SrNdGaO4 [I4mm, tetragonal] / an ML model of an optimally tuned hybrid with spin-orbit coupling (remark: 4f levels left out) / estimated band gap Eg: 5.58 eV
Ba4U3O10 [C2, monoclinic] / ML-DFT-HSE06 / estimated band gap Eg: 1.76 eV
Be8Ge7SiAs4P12 [Pc, monoclinic] / ML-DFT-HSE06 / estimated band gap Eg: 1.43 eV
Mg3CoSi2O8 [P21/c, monoclinic] / ML-DFT-HSE06 / estimated band gap Eg: 4.80 eV